These calculated values have been blurred a little, so none is exact.

In the case of ZrO<sub>2</sub> with a crystalline Ru overlayer, interfacial oxygen 7 nm⁻² (remark: a learned potential made the glass), the work per unit area to separate the interface without relaxation from approximate DFT-r2SCAN is 1.60 J m⁻².
Estimated band offset VBM(ZrNI) − VBM(PtSeS) for PtSeS on ZrNI (remark: this method failed a lab check: barrier for holes) (approximate r2SCAN+rVV10 with HSE06 band edges): about 1.5 eV.
At the approximate r2SCAN+rVV10 level, the interface separation energy for Ag (111) (Fm-3m) on top of TiRu (111) (Pm-3m) is about 2.91 J m⁻².
Q: What is the approximate DFT-HSE06 energy of transfer from bulk Si<sub>0.75</sub>Ge<sub>0.25</sub> to bulk silicon for Zn substituting for Ge or Si at the Si/Si<sub>0.75</sub>Ge<sub>0.25</sub>(001) interface (areal density 1.66 × 10¹⁴ cm⁻²) (remark: the alloy is an ordered stand-in)? A: 0.3 eV.
We consider the gallium-carbon pair (GaAl–CN) in aluminum nitride, for which the approximate DFT-HSE06 binding energy of the complex for neutral pair from neutral constituents (energy cost of separating the pair) is 0.36 eV.
Approximate DFT-r2SCAN activation energy of the diffusion coefficient for Re migration by the vacancy mechanism in Ir (Fm-3m, fcc, on Ir's site, paired with a vacancy of Ir): 5.45 eV.
Approximate r2SCAN+rVV10 with HSE06 band edges | WSeTe on ZrSSe (remark: unreliable, as it has next to no gap; this method failed a lab check: barrier for holes) | band offset VBM(ZrSSe) − VBM(WSeTe) | about -2.27 eV
Modelling amorphous Ga0.8In0.2O1.29N0.14 on 4H-SiC (remark: a learned potential made the glass) with approximate r2SCAN with hybrid band edges, one finds that the valence-edge offset (barrier for holes) is 2.6 eV.
Approximate DFT-r2SCAN predicts the E<sub>seg</sub> (relative to bulk Si<sub>0.75</sub>Ge<sub>0.25</sub>) for Br as an interstitial at the interface of Si0.75Ge0.25 on Si(001) (0.84×10¹⁴ per cm²) (remark: the alloy is an ordered stand-in) to be about 0.0 eV.
The metastable (-/0) CTL below the CBM obtained with approximate DFT-HSE06 for an oxygen-for-nitrogen substitution (ON) in zincblende boron nitride is about 0.5 eV.
Estimated band offset VBM(ZrSe<sub>3</sub>) − VBM(In<sub>2</sub>Se<sub>3</sub>-oct) for a bilayer with In2Se3-oct on top of ZrSe<sub>3</sub> (remark: unreliable, as it has next to no gap; this method failed a lab check: barrier for holes) (approximate r2SCAN+rVV10 with HSE06 band edges): about 1.00 eV.
